{"compound": "AgH7N8O24", "space_group": "Cm", "method": "ML-r2SCAN+rVV10", "vibrational free energy (600 K) [meV/atom]": 39}